Estimates from a network trained on simulations for materials that may not exist (not simulated directly)

Formula & Space group & Case & Functional & Remark & Result \\
\hline
intermetallic Hf$_{8}$Cu$_{5}$Pb$_{2}$ & I4/mmm & - & ML-DFT (r2SCAN) & - & formation energy -0.13 eV/atom \\
amorphous As52Hf40Ti8 oxide & - & - & ML-r2SCAN with HSE06's shift & a learned potential made the glass; this method failed a lab check & predicted Tauc gap 4.59 eV \\
Ag$_{2}$SO$_{4}$(001) (Fddd) covered by TaO$_{2}$(100) (P4$_{2}$/mnm) & - & - & ML-r2SCAN+rVV10 with HSE06 band edges & this method failed a lab check & electron barrier 0.61 eV \\
amorphous PbO2 on GaN & - & - & ML-r2SCAN with hybrid band edges & a learned potential made the glass; this method failed a lab check & electron barrier 0.07 eV \\
Zr$_{3}$Mo$_{8}$SiO$_{32}$(100) slab & P$\bar{1}$ & from the bulk band edges & ML-hybrid DFT (HSE06) & - & ionization potential 9.35 eV \\
Ni$_{2}$Te$_{4}$Br(010) slab & Cmcm & - & ML-RPBE & - & adsorption energy of H by RPBE 0.43 eV \\
scandium gallium oxide ScGaO$_{3}$ & R$\bar{3}$ & Ga self-interstitial (Ga$_{i}$), growth conditions giving the lowest defect formation energy & ML-r2SCAN with HSE06 band edges & further charges may be stable & formation energy with Fermi level in mid gap 1.77 eV \\
Al$_{0.3125}$Ga$_{0.6875}$P$_{0.6875}$Sb$_{0.3125}$/Al$_{0.75}$Ga$_{0.25}$As$_{0.5625}$P$_{0.4375}$ interface (substrate: In$_{0.0625}$Al$_{0.9375}$As(001)) & - & - & ML-HSE06 with spin–orbit coupling & this method failed a lab check & electron barrier from the first layer into the second -0.23 eV \\
GaAs(110) covered by TaRh$_{3}$ & - & - & ML-r2SCAN with HSE06 band edges & this method failed a lab check & electron barrier 0.58 eV \\
1L-PtS$_{2}$ in contact with NbC(100) & - & - & ML-r2SCAN+rVV10 with HSE06 band edges & this method failed a lab check & electron barrier 0.70 eV \\
1L-ZrS$_{3}$ in contact with Mg(10$\bar{1}$0) & - & - & ML-r2SCAN+rVV10 with HSE06 band edges & this method failed a lab check & electron barrier 0.05 eV \\
YV3 & P63/mmc & - & ML-r2SCAN+rVV10 & - & shear modulus 30.3 GPa \\
barium lanthanum sulfide BaLa$_{2}$S$_{4}$ & Cmcm & - & ML-r2SCAN+rVV10 & without LO-TO splitting & highest zone-center phonon 308 cm-1 \\
thallium molybdenum selenide TlMo$_{3}$Se$_{3}$ & P6$_{3}$/m & - & ML-DFT (r2SCAN) & - & formation energy -0.57 eV/atom \\
La0.5Bi0.5Sc0.5In0.5O3/LaScO3 on KTa0.25Nb0.75O3(001) & - & - & an ML model of a dielectric-dependent hybrid with spin–orbit coupling & this method failed a lab check & electron barrier from the first layer into the second 1.40 eV \\
Ba2AlGeN & P21/m & - & ML-GW (G0W0@HSE06) & - & predicted band gap 0.67 eV \\